Predictions of a model fitted to DFT for materials that may not exist:

| Formula | Space group | System | Functional | Remark | Result |
|---|---|---|---|---|---|
| ScIr/GaN(0001) | - | - | ML-r2SCAN with HSE06 band edges | this method failed a lab check | Φ<sub>Bn</sub> 0.6 eV |
| triclinic Al<sub>2</sub>Ge<sub>4</sub>O<sub>11</sub> | P-1 | T/K = 300 | ML-r2SCAN+rVV10 | - | isotope-pure lattice thermal conductivity (LTC) 6 W/m·K |
| rhombohedral BiInO<sub>3</sub> | R3c | - | ML-DFT (r2SCAN) | - | hole effective mass m<sub>p</sub>* 3 m_0 |
| orthorhombic InPO<sub>4</sub>(011) with a M'-type GdTaO<sub>4</sub>(001) overlayer | - | - | ML-r2SCAN+rVV10 with HSE06 band edges | 4f levels left out | valence band offset (GdTaO<sub>4</sub> relative to InPO<sub>4</sub>) 0.0 eV |
| monoclinic H<sub>28</sub>C<sub>17</sub>S<sub>17</sub>O<sub>4</sub> | Cc | (0 1 0) face, from the bulk band edges | ML-hybrid DFT (HSE06) | - | IP 5.8 eV |
| C10H18O6Zn | P-1 | - | ML-hybrid DFT (HSE06) | - | predicted energy band gap 5.7 eV |
| hexagonal MgNa<sub>2</sub>Si | P6<sub>3</sub>/mmc | T/K = 300 | ML-DFT (r2SCAN) | - | isotope-pure lattice thermal conductivity (LTC) 2.7 W/m·K |
| HfTiO4 | P2/c | interstitial H | ML-hybrid DFT (HSE06) | further charges may be stable | charge-state transition level (0/-1) referenced to the VBM 4.4 eV |
| film of hexagonal Mn<sub>5</sub>Ge<sub>3</sub>(0001) on cubic CdSe(110) | - | - | ML-r2SCAN+rVV10 with HSE06 band edges | this method failed a lab check | Φ<sub>Bn</sub> -0.2 eV |
| triclinic AcBN<sub>2</sub> | P-1 | - | ML-r2SCAN+rVV10 | - | shear modulus G 58 GPa |
| Sr4Dy2NiAl2O11 | Immm | - | ML-r2SCAN, quasi-harmonic to first order | - | average linear CTE at 300 K (r2SCAN) 10 ×10⁻⁶ K⁻¹ |
| a-Al<sub>0.81</sub>Mg<sub>0.13</sub>Zn<sub>0.06</sub>O<sub>0.762</sub>N<sub>0.429</sub> | - | - | ML-r2SCAN with HSE06's shift | a learned potential made the glass; this method failed a lab check | predicted Tauc gap energy E<sub>T</sub> 4.0 eV |